Crystal  Space group  System  Functional  Remark  Result
Mo  No. 194  isolated Rh solute atom  ML-r2SCAN  -  impurity solution energy relative to its pure element 0.05 eV
R-3m Ti8C5(01-12) on P-4m2 InGaSb2(001) [zincblende (100)]  -  -  ML-r2SCAN+rVV10 with HSE06 band edges  this method failed a lab check  barrier height Φ_Bn 0.00 eV
ZnZrNb2O8  P2  Mg on Zr's site  ML-HSE06  further charges may be stable  (+/0) charge transition level above the VBM 0.95 eV
Ca₆AlN₅  No. 55  -  ML-HSE06  -  predicted band-gap energy 1.96 eV
Ti4CoSn3  R-3m  (10-17) surface  ML-r2SCAN  -  surface formation energy 1.25 J/m2
Li2V2TeS3  P3m1  -  ML-r2SCAN  -  conduction-band effective mass 2.9 m_0
PdTe(0001) with a rhombohedral Ga₂O₃(101̄1) overlayer  -  -  ML-r2SCAN+rVV10  this method failed a lab check  ideal work of separation (W_sep) 0.85 J/m2
glassy Hf₁₇.₇Ge₁₁.₃Sr₆.₄O₆₄.₅  -  -  ML-r2SCAN+rVV10  a learned potential made the glass  tensile modulus 97 GPa
Ag₃Sn₅As₆  No. 217  neutral vacancy on the Ag sublattice (V_Ag), μ_Ag at the Ag-rich limit  ML-r2SCAN+rVV10  -  defect formation enthalpy ΔH_f 0.51 eV
Sr2Hf4Nb4Al9Au5  P6/mmm  -  ML-r2SCAN  -  incompressibility 117 GPa
Sc₂VO₅  No. 44  -  ML-r2SCAN+U  -  incompressibility 166 GPa
a-Sr₀.₈Ge₀.₂O₁.₂ on top of GaN  -  -  ML-r2SCAN with hybrid band edges  a learned potential made the glass; this method failed a lab check  conduction band offset (Sr₀.₈Ge₀.₂O₁.₂ relative to GaN) 1.32 eV